A fitted model's guesses for real and hypothetical materials

Q: What does ML-HSE06 give for the (0001) surface of LiPdAlF6 [P-31c] (from the bulk band edges)?
A: The ionization potential (IP) is 9.88 eV.

Task: estimate the ML-HSE06 result for the Mg₆Ge₂Si (110) surface [Immm, No. 71] (from the bulk band edges).
Answer: ionization potential (IP) 3.34 eV

Task: estimate the ML-r²SCAN result for the BaCu₂S₂ (011) surface [P2₁/c, No. 14] (from the bulk band edges).
Answer: ionization potential (IP) 3.71 eV

Q: What does ML-HSE06 give for the Be₆SiGe₂N₆O₃ (310) surface [Pnma, No. 62] (from the bulk band edges)?
A: The ionization potential (IP) is 7.07 eV.

Task: estimate the ML-HSE06 result for the BaCoTeO₆ (110) surface [C2, No. 5] (from the bulk band edges).
Answer: ionization potential (IP) 6.80 eV

Task: estimate the ML-HSE06 result for the (102) surface of Rb3AsTe3 [P4mm] (from the bulk band edges).
Answer: ionization potential (IP) 4.29 eV

Task: estimate the ML-r²SCAN result for the Cs₂BiClO₇ (01-15) surface [R-3m, No. 166] (from the bulk band edges).
Answer: ionization potential (IP) 6.26 eV

Task: estimate the ML-r²SCAN result for the Rb₃WH₇ (131) surface [Fmm2, No. 42] (from the bulk band edges).
Answer: ionization potential (IP) 3.21 eV

Task: estimate the ML-HSE06 result for the YAg(GeO₃)₂ (110) surface [C2/c, No. 15] (from the bulk band edges).
Answer: ionization potential (IP) 7.54 eV

Task: estimate the ML-HSE06 result for the Gd₃ClO₇ (101) surface [Cmcm, No. 63] (from the bulk band edges).
Answer: ionization potential (IP) 6.87 eV

Task: estimate the ML-r²SCAN result for the SF₄ (100) surface [Fdd2, No. 43] (from the bulk band edges).
Answer: ionization potential (IP) 8.82 eV

Q: What does ML-HSE06 give for the Li₃Mo₃As₂P₄O₂₁ (100) surface [I-4, No. 82] (from the bulk band edges)?
A: The ionization potential (IP) is 6.96 eV.

Q: What does ML-r²SCAN give for the BaGa₁₀S₁₆ (11-20) surface [R3m, No. 160] (from the bulk band edges)?
A: The ionization potential (IP) is 6.21 eV.

Task: estimate the ML-HSE06 result for the WN₂ (0001) surface [P-6m2, No. 187] (from the bulk band edges).
Answer: ionization potential (IP) 7.53 eV

Q: What does ML-r²SCAN give for the CaMg₈Sc₆O₁₈ (001) surface [P2₁, No. 4] (from the bulk band edges)?
A: The ionization potential (IP) is 5.67 eV.

Task: estimate the ML-HSE06 result for the Cs₂CuTiF₈ (-111) surface [P-1, No. 2] (from the bulk band edges).
Answer: ionization potential (IP) 8.31 eV

Task: estimate the ML-r²SCAN result for the (11-1) surface of MgZr2O5 [C2/c] (from the bulk band edges).
Answer: ionization potential (IP) 6.87 eV

Task: estimate the ML-r2SCAN+rVV10 result for the (01-13) surface of Bi2Te3 [P-3m1] (from the bulk band edges).
Answer: ionization potential (IP) 5.12 eV

Task: estimate the ML-HSE06 result for the Rb₃PS₄ (10-10) surface [P6₃, No. 173] (from the bulk band edges).
Answer: ionization potential (IP) 4.65 eV

Q: What does ML-HSE06 give for the CaPb(BO₃)₂ (10-11) surface [R-3, No. 148] (from the bulk band edges)?
A: The ionization potential (IP) is 7.86 eV.

Q: What does ML-r²SCAN give for the LaCo(CN)₆ (11-20) surface [P6₃/mmc, No. 194] (from the bulk band edges)?
A: The ionization potential (IP) is 6.78 eV.

Q: What does ML-r²SCAN give for the CuFeO₂ (01-1) surface [P-1, No. 2] (from the bulk band edges)?
A: The ionization potential (IP) is 5.00 eV.

Task: estimate the ML-HSE06 result for the NbO₂ (110) surface [Pca2₁, No. 29] (from the bulk band edges).
Answer: ionization potential (IP) 4.87 eV

Q: What does ML-HSE06 give for the CaLaAuSe₂S (010) surface [Cmcm, No. 63] (from the bulk band edges)?
A: The ionization potential (IP) is 4.45 eV.

Q: What does ML-r2SCAN+rVV10 give for the C₇H₇Br (02-21) surface [P-3, No. 147] (from the bulk band edges)?
A: The ionization potential (IP) is 5.73 eV.

Q: What does ML-r2SCAN+U give for the (001) surface of Tl2UF7 [C2/c] (from the bulk band edges)?
A: The ionization potential (IP) is 7.09 eV.

Q: What does ML-HSE06 give for the Sr₄Zn₆S₅O₅ (001) surface [P4/mnc, No. 128] (from the bulk band edges)?
A: The ionization potential (IP) is 5.82 eV.

Task: estimate the ML-HSE06 result for the CsVO₃ (100) surface [Pbcm, No. 57] (from the bulk band edges).
Answer: ionization potential (IP) 7.36 eV

Task: estimate the ML-HSE06 result for the Dy₁₂Ge₅S₂₈ (10-3) surface [P1, No. 1] (from the bulk band edges) (remark: 4f levels left out).
Answer: ionization potential (IP) 6.34 eV

Q: What does ML-r²SCAN give for the SmNbO₄ (110) surface [C2/c, No. 15] (from the bulk band edges) (remark: 4f levels left out)?
A: The ionization potential (IP) is 5.48 eV.

Task: estimate the ML-r²SCAN result for the (001) surface plane of SbO(VO₄) [P2₁2₁2₁, No. 19] (from the bulk band edges).
Answer: ionization potential (IP) 9.53 eV

Task: estimate the ML-r2SCAN+rVV10 result for the (10-12) surface of LiHoCdP2 [P-3m1] (from the bulk band edges) (remark: 4f levels left out).
Answer: ionization potential (IP) 4.23 eV